Machine-learning estimates, not calculations

Q: What does ML-DFT-r2SCAN give for diffusion of interstitial C in zinc monoselenide (q = +4)?
A: The migration barrier is 1.54 eV.

Task: estimate the ML-estimated DFT-r2SCAN result for diffusion of interstitial Ti in gallium(III) antimonide (q = 0).
Answer: migration barrier 1.14 eV

Task: estimate the ML-DFT-r2SCAN result for diffusion of interstitial Lu in tetragonal tin(II) oxide [P4/nmm, no. 129] (tetragonal, q = +3).
Answer: migration barrier 1.1 eV

Q: What does ML-predicted DFT-HSE06 give for diffusion of interstitial Re in hexagonal trisilicon tetranitride [P6₃/m, no. 176] (β-phase, q = +1)?
A: The migration barrier is 0.87 eV.

Task: estimate the estimated DFT-HSE06 result for diffusion of interstitial Ti in cubic carborundum [F4̄3m, no. 216] (3C, q = +3).
Answer: migration barrier 2.76 eV

Q: What does ML-predicted DFT-r2SCAN give for diffusion of interstitial S in hexagonal tungsten(IV) selenide [P6₃/mmc, no. 194] (bulk 2H, q = +2)?
A: The migration barrier is 1.09 eV.

Task: estimate the surrogate DFT-r2SCAN result for the B–vacancy pair moving on the Cd sublattice in cadmium(II) telluride (q = -1).
Answer: migration barrier 1.99 eV

Task: estimate the ML-predicted DFT-r2SCAN result for Mn migration by the vacancy mechanism in InP [F-43m] (zinc-blende, on In's site, paired with a vacancy of In, charge +1).
Answer: migration barrier 2.13 eV